LiTlO2 (P63/mmc), C on O's site
functional: ML-r2SCAN with HSE06 band edges
remark: further charges may be stable
transition level above valence band (0/-1): 1.89 eV

TaVO₅ (No. 14), Si dopant on a vanadium site
functional: ML-r2SCAN with HSE06 band edges
remark: further charges may be stable
transition level above valence band (0/-1): 0.98 eV

Mg₂Si₃O₈ (No. 12), interstitial O
functional: ML-HSE
remark: further charges may be stable
transition level above valence band (0/-1): 3.77 eV

K₂MoO₄ (No. 58), O vacancy
functional: ML-DD-RSH-CAM
remark: further charges may be stable
transition level above valence band (0/-1): 7.64 eV

ScInSe₂ (No. 160), Mg dopant on a Sc site
functional: ML-r2SCAN+rVV10 with HSE06 band edges
remark: further charges may be stable
transition level above valence band (0/-1): 0.01 eV

Cu2CN2 (I4/mmm), Al on Cu's site
functional: ML-HSE
remark: further charges may be stable
transition level above valence band (0/-1): 2.17 eV

Ge₂PtO₆ (No. 15), As dopant on a Ge site
functional: ML-HSE
remark: further charges may be stable
transition level above valence band (0/-1): 2.54 eV

Sr3Co(CN)3 (P63/m), O on N's site
functional: ML-r2SCAN with HSE06 band edges
remark: further charges may be stable
transition level above valence band (0/-1): 1.24 eV

SrSe₂ (No. 164), Se vacancy
functional: ML-r2SCAN+rVV10 with HSE06 band edges
remark: further charges may be stable
transition level above valence band (0/-1): 1.32 eV

Mg₂InPN₄ (No. 31), Ga dopant on an In site
functional: ML-DD-RSH-CAM
remark: further charges may be stable
transition level above valence band (0/-1): 4.10 eV

BaCO₃ (No. 62), N dopant on an O site
functional: ML-DD-RSH-CAM
remark: further charges may be stable
transition level above valence band (0/-1): 5.22 eV

Li₂O₂ (No. 194), Cl dopant on an O site
functional: ML-HSE
remark: further charges may be stable
transition level above valence band (0/-1): 1.97 eV

Ga4C2SeS (I-4), Mg on Ga's site
functional: ML-HSE
remark: further charges may be stable
transition level above valence band (0/-1): 0.65 eV

Na₃PO₄ (No. 31), Al dopant on an O site
functional: ML-r2SCAN with HSE06 band edges
remark: further charges may be stable
transition level above valence band (0/-1): 4.76 eV

Bi₃Ga₅O₁₂ (No. 230), S dopant on an O site
functional: ML-r2SCAN with HSE06 band edges
remark: further charges may be stable
transition level above valence band (0/-1): 3.40 eV

Al₂O₃ (No. 167), Fe dopant on an Al site
functional: ML-DD-RSH-CAM
remark: further charges may be stable
transition level above valence band (0/-1): 5.39 eV

ZnSe (No. 216), antisite Se on the Zn sublattice
functional: ML-r2SCAN with HSE06 band edges
remark: further charges may be stable
transition level above valence band (0/-1): 1.87 eV

NaGaTe₂ (No. 43), Zn dopant on a Ga site
functional: ML-r2SCAN+rVV10 with HSE06 band edges
remark: further charges may be stable
transition level above valence band (0/-1): 0.31 eV

K3Mg4IrCl9F6 (Pmc21), Cl vacancy
functional: ML-DD-RSH-CAM
remark: further charges may be stable
transition level above valence band (0/-1): 4.35 eV

LaBi₃O₄I₄ (No. 38), Mg dopant on a Bi site
functional: ML-DD-RSH-CAM
remark: further charges may be stable
transition level above valence band (0/-1): 0.29 eV

Ag2ZnSiSe4 (I-4), Ag on Zn's site
functional: ML-r2SCAN with HSE06 band edges
remark: further charges may be stable
transition level above valence band (0/-1): 0.44 eV

Cu₂HfS₂Se (No. 12), P dopant on a Se site
functional: ML-HSE
remark: further charges may be stable
transition level above valence band (0/-1): 0.21 eV

Ag₂SnBaS₄ (No. 31), N dopant on a S site
functional: ML-HSE
remark: further charges may be stable
transition level above valence band (0/-1): 0.60 eV

Cu₂MgPbSe₄ (No. 82), Cu vacancy
functional: ML-DD-RSH-CAM
remark: further charges may be stable
transition level above valence band (0/-1): 0.03 eV

Ga₂Se₃ (No. 9), F dopant on a Se site
functional: ML-r2SCAN with HSE06 band edges
remark: further charges may be stable
transition level above valence band (0/-1): 1.34 eV

BaYScSe₄ (No. 62), Se vacancy
functional: ML-DD-RSH-CAM
remark: further charges may be stable
transition level above valence band (0/-1): 2.43 eV

Ba₂Nb₂O₇ (No. 36), N dopant on an O site
functional: ML-HSE
remark: further charges may be stable
transition level above valence band (0/-1): 1.86 eV

Bi₂Te₂Se (No. 166), N dopant on a Se site
functional: ML-r2SCAN+rVV10 with HSE06 band edges
remark: further charges may be stable
transition level above valence band (0/-1): 0.00 eV

PtSb2 (Pa-3), Ge on Sb's site
functional: ML-DD-RSH-CAM
remark: further charges may be stable
transition level above valence band (0/-1): 0.00 eV

SrAl₄Te₇ (No. 31), antisite Sr on the Al sublattice
functional: ML-r2SCAN+rVV10 with HSE06 band edges
remark: further charges may be stable
transition level above valence band (0/-1): 0.61 eV

HfP₂O₆ (No. 87), P vacancy
functional: ML-HSE
remark: further charges may be stable
transition level above valence band (0/-1): 2.37 eV

CaSb₄Te₇ (No. 164), Al dopant on a Ca site
functional: ML-r2SCAN+rVV10 with HSE06 band edges
remark: further charges may be stable
transition level above valence band (0/-1): 0.53 eV